crystal, method, unrelaxed work of separation [J/m²]
monolayer TiS3 on PdTe2, ML-r²SCAN+rVV10, 0.32
1L GaS in contact with Ru(10-10), ML-r²SCAN+rVV10, 1.39
monolayer GaTe on PdTe2, ML-r²SCAN+rVV10, 0.26
monolayer BiOI on ZrTe2, ML-r²SCAN+rVV10, 0.22
monolayer BiOBr on IrTe2, ML-r²SCAN+rVV10, 0.23
1L MoSi2N4 in contact with Ir(110), ML-r²SCAN+rVV10, 0.77
1L MoSi2N4 in contact with HfN(100), ML-r²SCAN+rVV10, 0.83
1L PbI2 in contact with Co(0001), ML-r²SCAN+rVV10, 0.59
1L PtSe2 in contact with Nb2CS2, ML-r²SCAN+rVV10, 0.31
1L PdS2 in contact with TiN(100), ML-r²SCAN+rVV10, 1.14
monolayer HfSe2 on NbS2, ML-r²SCAN+rVV10, 0.27
1L PtSe2 in contact with Ti(11-20), ML-r²SCAN+rVV10, 5.71